According to ML-r2SCAN+rVV10, R3c BiAlO3(11-20) on P-3m1 CaZn2As2(10-11), fit 3 (remark: this method failed a lab check) has a work of separation W_sep of 0.89 J/m^2. According to ML-r2SCAN+rVV10 with HSE06 band edges, monolayer MoSSe (Se side down) on Td-MoTe2 (remark: this method failed a lab check) has an n-type SBH of 1.07 eV. At the ML-r²SCAN level, SiO₂-doped CaO glass (17 mol% SiO₂) (remark: a learned potential made the glass) shows a static dielectric constant of 12.4. At the ML-r²SCAN level, CoGe₇ [#123] shows an estimated E_gap of 0.00 eV. At the ML-r2SCAN+rVV10 level, Ge at infinite dilution in Bi-II shows a solution energy relative to the elemental solute of 0.54 eV. At the ML-r²SCAN level, the (100) surface plane of BiAgSe₂ [#14] shows an ionization potential of 5.15 eV. According to ML-r²SCAN, the (10-10) surface of SrIn2Sn2 [P-3m1] has a work function Φ of 3.08 eV. At the ML-r2SCAN, from the Fermi surface level, Ca₃Y [#166] shows a mean intraband plasma frequency of 2.07 eV. At the ML-r2SCAN+rVV10 level, a neutral S vacancy in ErRhS3 [Pnma] (S-rich) shows a formation enthalpy of 2.40 eV. According to ML-r²SCAN, C₁₀H₉FN₂O₄ [#2] has an estimated E_gap of 2.76 eV. According to ML-r2SCAN+rVV10, Ti₄AgTe₈ [#216] has a ΔHf of -0.71 eV/atom. At the ML-r²SCAN level, amorphous SiO2/HfO2 with an oxide layer of 75% Po and 25% Tl (remark: a learned potential made the glass; this method failed a lab check; the HfO2 is largely crystalline) shows a Vt shift of -0.918 V. According to ML-r2SCAN+rVV10, monolayer SnS2 on As(0001) has an unrelaxed work of adhesion of 0.30 J/m^2. According to ML-r2SCAN+rVV10, HfO₂-SiO₂-Y₂O₃ glass (33.3 mol% SiO₂ and 7.5 mol% Y₂O₃, balance HfO₂) (remark: a learned potential made the glass) has a volumetric mass density of 6.65 g/cc. According to ML-r2SCAN+rVV10, Al₀.₆₆Si₀.₃₄O₁.₂₁N₀.₃ glass (remark: a learned potential made the glass) has a formation energy per atom (E_form) of -2.70 eV/atom. According to ML-r2SCAN+rVV10, the nickel disilicide (111)/1L-PtS₂ junction has an unrelaxed work of adhesion of 0.73 J/m^2.